Learned estimates of DFT results.

When Nb8Zr3Ca in C2/m is calculated with ML-r2SCAN, the cohesion energy calculated with SO coupling is 5.71 eV per atom.
When AuAg2Sc6 in Fmmm is calculated with ML-r2SCAN, the cohesion energy calculated with SO coupling is 4.02 eV per atom.
When WV2Ge6 in P6/mmm is calculated with ML-r2SCAN, the cohesion energy calculated with SO coupling is 4.35 eV per atom.
When ScAu2Sb6 in P-31m is calculated with ML-r2SCAN+rVV10, the cohesion energy calculated with SO coupling is 3.37 eV per atom.